Estimates for ideal, clean interfaces

At the ML-predicted r2SCAN+rVV10 level, orthorhombic KO (010)/cubic Mg2Si (110) shows an interfacial work of separation of 0.4 J m⁻².

According to ML-predicted r2SCAN+rVV10, orthorhombic PtSi (101)/tetragonal W2B (101) has an interfacial work of separation of 3.9 J m⁻².